Estimates, from a fitted model

One useful number: SrCr2Sb2 has an ML-estimated specific resistance of 53 μΩ cm.
As discussed, the ML-estimated volume per atom of Rb2SnS3 is 32 Å³.
The standard ML-estimated refractive index n of CaMgS2O8 [P21/c] is 1.6.
Inset: P4/nmm ScZnBaN; ML-estimated Debye temperature = 275 K.
By comparison, the ML-estimated bandgap of MnS1.9Te0.1 is 1.7 eV.
Moreover, Ru0.7Ir0.3Se2 has an ML-estimated band gap E_g of 0.81 eV.
# ML-estimated Debye temperature of BaIr2Ge2: 244 kelvins
In addition, the ML-estimated enthalpy of formation from the elements of La3DyGa3AsO13 is -2.99 eV/atom.
The ML-estimated bandgap of AlBiSeO6 is on the order of 3.62 electron-volts.
Chapter 3 focuses on K2MgZr2C14, with an ML-estimated work function φ of 3.99 eV.
The room-temperature ML-estimated band gap for Cu2CdGeS2.6Se1.4 is approximately 1.91 eV.
Using Si2Bi2S7? Its ML-estimated indentation hardness is 1.09 gigapascals.
Input parameters for Hf2SN2: ML-estimated fundamental gap = 3.21 electron volts
We study Al0.24In0.76Sb, whose ML-estimated band gap is 0.47 eV.
Figure 3. Structure of Li2Ga2SiS6, whose ML-estimated fundamental gap is 3.86 eV.
The room-temperature ML-estimated bulk modulus for Tl1.9Cd0.1Mn2O7 is approximately 220 gigapascals.